| formula | functional | remark | conduction band step from KTa0.25Sb0.75O3 to PbSnO3 [eV] |
|---|---|---|---|
| KTaxSb1−xO3 (x = 0.25)–PbSnO3 heterointerface, coherently strained to (001)-oriented PbZr0.25Ti0.75O3 | an ML model of a dielectric-dependent hybrid+SOC | this method failed a lab check | 1.15 |